Estimates from a network trained on simulations for possibly hypothetical materials (not first-principles results).

ML-r2SCAN+U predicts that Rh2CaO4 (space group Pnma, #62) (at 300 K) has a heat capacity at constant volume (C_v) of 2.90 MJ/(m³ K).
ML-r²SCAN predicts that HgBaO2 (space group I4/mcm, #140) (at 300 K) has a heat capacity at constant volume (C_v) of 1.88 MJ/(m³ K).
ML-r2SCAN+rVV10 predicts that AuYSe2 (space group Pmn21, #31) (at 300 K) has a heat capacity at constant volume (C_v) of 1.59 MJ/(m³ K).
ML-r2SCAN+U+rVV10 gives Fe2Fr3Br9 (space group P63/mmc, #194) (at 300 K) a heat capacity at constant volume (C_v) of 1.19 MJ/(m³ K).
ML-r²SCAN gives InPO4 (space group P21/c) (at 300 K) a heat capacity at constant volume (C_v) of 2.30 MJ/(m³ K).
ML-r²SCAN predicts that NbIrBaO6 (space group P312, #149) (at 300 K) has a heat capacity at constant volume (C_v) of 2.05 MJ/(m³ K).
ML-r²SCAN predicts that SrPdN2O6 (space group R-3, #148) (at 300 K) has a heat capacity at constant volume (C_v) of 2.17 MJ/(m³ K).
ML-r²SCAN gives MnTb2S4 (space group C2/m) (at 300 K) a heat capacity at constant volume (C_v) of 1.74 MJ/(m³ K).